# Approximate values from a learned model for possibly hypothetical materials (not first-principles results)

amorphous Ge94B6 oxide by ML-r2SCAN+rVV10 (remark: a learned potential made the glass) -> Young's modulus E 42.2 GPa
a-GaSbS (atomic ratio Ga:Sb:S = 13:50:37) by ML-r2SCAN+rVV10 (remark: a learned potential made the glass) -> Young's modulus E 31.7 GPa
a-BaGeAsTe (atomic ratio Ba:Ge:As:Te = 23:34:9:34) by ML-r2SCAN+rVV10 (remark: a learned potential made the glass) -> Young's modulus E 29.2 GPa
a-Zn<sub>25.7</sub>Ga<sub>14.9</sub>In<sub>4.5</sub>O<sub>54.9</sub> by ML-r2SCAN+rVV10 (remark: a learned potential made the glass) -> Young's modulus E 97 GPa
a-Si<sub>32.56</sub>P<sub>0.66</sub>O<sub>66.78</sub> by ML-r2SCAN+rVV10 (remark: a learned potential made the glass) -> Young's modulus E 67 GPa
a-SiB<sub>0.161</sub>N<sub>0.452</sub> (ρ = 2.603 g/cm³) by ML-r2SCAN+rVV10 (remark: a learned potential made the glass) -> Young's modulus E 160 GPa
a-Nb<sub>23</sub>Hf<sub>6.5</sub>O<sub>70.5</sub> by ML-r2SCAN+rVV10 (remark: a learned potential made the glass) -> Young's modulus E 77 GPa
a-Si–Y–Zr–O–N (31.4 at.% Si, 4.8 at.% Y, 4 at.% Zr, 23.3 at.% O and 36.5 at.% N) by ML-r2SCAN+rVV10 (remark: a learned potential made the glass) -> Young's modulus E 162 GPa
amorphous Zn75Hf18Al7 oxynitride with 37% N by ML-r2SCAN+rVV10 (remark: a learned potential made the glass) -> Young's modulus E 110 GPa
a-AsSbSe (atomic ratio As:Sb:Se = 27:10:63) by ML-r2SCAN+rVV10 (remark: a learned potential made the glass) -> Young's modulus E 15.6 GPa
melt-quenched amorphous ZrO₂-doped TiO₂ (17 mol% ZrO₂) by ML-r2SCAN+rVV10 (remark: a learned potential made the glass) -> Young's modulus E 128 GPa
amorphous In40Si24Sn24Ca12 oxide by ML-r2SCAN+rVV10 (remark: a learned potential made the glass) -> Young's modulus E 95 GPa
a-TiTeSe (atomic ratio Ti:Te:Se = 14:62:24) by ML-r2SCAN+rVV10 (remark: a learned potential made the glass) -> Young's modulus E 21.5 GPa
a-GaAsTe (atomic ratio Ga:As:Te = 11:55:34) by ML-r2SCAN+rVV10 (remark: a learned potential made the glass) -> Young's modulus E 25.3 GPa
a-TiSiC (atomic ratio Ti:Si:C = 20:25:55, ρ = 2.626 g/cm³) by ML-r2SCAN+rVV10 (remark: a learned potential made the glass) -> Young's modulus E 235 GPa
a-GaTaSbSe (atomic ratio Ga:Ta:Sb:Se = 21:11:49:19) by ML-r2SCAN+rVV10 (remark: a learned potential made the glass) -> Young's modulus E 43.6 GPa
a-La<sub>17</sub>Te<sub>10.6</sub>Al<sub>10.2</sub>O<sub>62.1</sub> by ML-r2SCAN+rVV10 (remark: a learned potential made the glass) -> Young's modulus E 67 GPa
a-Zr<sub>18.3</sub>P<sub>7.1</sub>Si<sub>6.8</sub>O<sub>67.8</sub> by ML-r2SCAN+rVV10 (remark: a learned potential made the glass) -> Young's modulus E 89 GPa
a-Al<sub>14.8</sub>Si<sub>14.8</sub>B<sub>7.4</sub>O<sub>63</sub> by ML-r2SCAN+rVV10 (remark: a learned potential made the glass) -> Young's modulus E 73 GPa
a-Ta<sub>20</sub>Ba<sub>15.1</sub>O<sub>65</sub> by ML-r2SCAN+rVV10 (remark: a learned potential made the glass) -> Young's modulus E 56 GPa
a-SiNO (atomic ratio Si:N:O = 54:29:17, ρ = 2.877 g/cm³) by ML-r2SCAN+rVV10 (remark: a learned potential made the glass) -> Young's modulus E 188 GPa
a-In<sub>17.8</sub>Zn<sub>9.3</sub>W<sub>6.7</sub>Sn<sub>3.3</sub>O<sub>62.8</sub> by ML-r2SCAN+rVV10 (remark: a learned potential made the glass) -> Young's modulus E 92 GPa
a-NbAsSe (atomic ratio Nb:As:Se = 66:13:21) by ML-r2SCAN+rVV10 (remark: a learned potential made the glass) -> Young's modulus E 116 GPa
ZrPtIr metallic glass (atomic ratio Zr:Pt:Ir = 43:30:27) by ML-r2SCAN (remark: a learned potential made the glass; the modulus is about 15% above a fully relaxed glass's) -> Young's modulus E 115 GPa